crystal, symmetry, method, lowest plasma frequency [eV]
CaYSn8Rh, P1, ML-DFT-r2SCAN, 2.74